Rough figures, taken from calculations and perturbed at random

Calculations on In on Ga's site next to Li on Ga's site in β-Ga2O3 (C2/m) with approximate HSE06 yield a binding energy (attraction positive) for In_Ga(0) + Li_Ga(-1) → In_Ga–Li_Ga(-1) of 0.16 eV.

With approximate HSE06, we obtain for the Ga_Si-P_Si complex in silicon a binding energy in the neutral charge state of 2.01 eV.

Calculations on C substituting for N next to a H_i interstitial in β-Si3N4 with approximate HSE06 yield a binding energy (Fermi level at the conduction band's bottom) of -0.02 eV.

With approximate HSE06, we obtain for the Al_Hf-Y_Hf pair in monoclinic HfO2 a fixed-charge binding energy for Al_Hf(-1) + Y_Hf(-1) → Al_Hf–Y_Hf(-2) of 0.02 eV.

With approximate HSE06, we obtain for the 1NN complex of Be on the B sublattice with Be on the B sublattice in cubic BN (remark: a level of Be_B–Be_B(0) may be missing) a binding energy (positive if they attract) (Fermi level at the valence band's top) of 1.04 eV.

With approximate HSE06, we obtain for Ge on the Zr site paired with a missing O atom in monoclinic ZrO2 a neutral binding energy of 2.26 eV.

Calculations on the N_O-V_O complex in InGaZnO4 (P2/m) (an ordered alloy) with approximate HSE06 (remark: the host may rearrange around N_O–v_O(+7); N_O–v_O(+7) may not be converged; N_O(+5) may not be converged) yield a binding energy of the complex formed via N_O(+5) + v_O(+2) → N_O–v_O(+7) of -1.52 eV.

Calculations on a nearest-neighbor pair of a N_i interstitial and an extra, interstitial H atom in w-AlN with approximate HSE06 yield a pair binding energy (H_i(+1) + N_i(+1) → H_i–N_i(+2)) of -0.09 eV.

Calculations on C occupying one O site paired with the Cu_i defect at nearest-neighbour distance in α-quartz SiO2 (P3221) with approximate HSE06 yield an association energy for C_O(0) + Cu_i(+1) → C_O–Cu_i(+1) of 1.15 eV.

With approximate HSE06, we obtain for the V_Al-V_O pair in α-Al2O3 (remark: v_Al can rearrange into a lower defect) a pair binding energy (v_Al(-3) + v_O(+2) → v_Al–v_O(-1)) of 3.34 eV.

Calculations on Ni interstitial in the +2 charge state in MgO (rock-salt, unpaired electrons: 2) with approximate r2SCAN yield a migration barrier (in all three dimensions) of 0.35 eV.

Calculations on a nearest-neighbor pair of zirconium at an indium site and tungsten in place of one indium atom in bixbyite In2O3 with approximate HSE06 yield an energy gain upon W_In(+3) + Zr_In(+1) + e⁻ → W_In–Zr_In(+3) of -0.36 eV.

Calculations on Al on La's site next to a vacancy of La in hexagonal La2O3 (P-3m1) with approximate HSE06 (remark: the host may rearrange around Al_La–v_La(-1); Al_La–v_La can rearrange into a lower defect) yield a (-1/-3) level measured from the valence band maximum of 1.77 eV.

With approximate r2SCAN, we obtain for Zn migration by the vacancy mechanism in AlAs (F-43m) (zinc-blende, on Al's site, paired with a vacancy of Al, charge -4) (remark: The guest and the vacancy have formal charges of one sign, so they may repel, and be kept together only by the definition) an energy barrier for diffusion (excluding formation) (in all three dimensions) of 1.57 eV.

With approximate HSE06, we obtain for Cl on C's site next to vanadium (V, which isn't a vacancy) on Si's site in 4H-SiC (P63mc) a pairing energy (neutral pair from neutral constituents, energy cost of separating the pair) of 1.85 eV.

Calculations on the nearest-neighbour pair of the Ge vacancy and the Ge monovacancy in zinc-blende SiGe (an ordered alloy) with approximate HSE06 (remark: v_Ge–v_Ge(-1) can rearrange into a lower defect; v_Ge–v_Ge(-2) can rearrange into a lower defect; a lower state of v_Ge–v_Ge(-2) may be missing) yield a position of the -1/-2 level above the VBM of 0.18 eV.

With approximate HSE06, we obtain for a complex of a C_N substitution and a H_i interstitial in wurtzite GaN a reaction energy gain for C_N(-1) + H_i(+1) → C_N–H_i(0) of 1.23 eV.

With approximate HSE06, we obtain for N on O's site next to N on O's site in HfZrO4 (Pc) (an ordered alloy) an energy of the +2/+1 transition above the valence band top of 2.12 eV.

Calculations on Fe atom at an interstitial site, q = 0 in bulk 2H-WS2 (unpaired electrons: 2) with approximate HSE06 yield a migration barrier (within the (0 0 1) plane) of 0.3 eV.

Calculations on a H_i interstitial beside a vacant Si site in ZrSiO4 (I41/amd) with approximate HSE06 (remark: the host may rearrange around v_Si–H_i(+1); v_Si(0) can rearrange into a lower defect; the host may rearrange around v_Si(0); v_Si can rearrange into a lower defect) yield a Fermi-level-dependent binding energy at the valence band's top of 2.21 eV.

With approximate r2SCAN, we obtain for Ar_int carrying total charge 0 in zinc-blende GaP a migration barrier (in all three dimensions) of 1.06 eV.

Calculations on the -1 state of vacancy-mediated O_C (V_C partner) in diamond (unpaired electrons: 3) with approximate r2SCAN (remark: The lowest form's or the saddle's largest moves, in the smaller cell and then in HSE06, add up to over 0.8 Å, so HSE06's value is less sure; If the spin changes on the way, to 1 unpaired electrons, the barrier in r2SCAN could be as low as 4.81 eV; If the spin changes on the way, to 1 unpaired electrons, the barrier in HSE06 could be as low as 5.16 eV) yield an energy barrier for diffusion (excluding formation) (in all three dimensions) of 5.25 eV.

With approximate HSE06, we obtain for a single P atom replacing Se and N on the Se sublattice on neighbouring sites in bulk 2H-WSe2 a pair binding energy at total charge 0 of 0.14 eV.

Calculations on a complex of substitutional P on the Ge sublattice and substitutional P on the Ge sublattice in diamond-cubic Ge (Fd-3m) with approximate HSE06 yield a binding energy (positive if they attract) (P_Ge(+1) + P_Ge(+1) + e⁻ → P_Ge–P_Ge(+1)) of -0.38 eV.